Estimated by a model fitted to DFT

Compound  Space group  Case  Functional  Remark  Triple donor level (+3/+2) below Ec [eV]
β-gallium oxide  C2/m  silicon-nickel pair (Si_Ga–Ni_i)  estimated HSE06  shallow levels aren't counted  2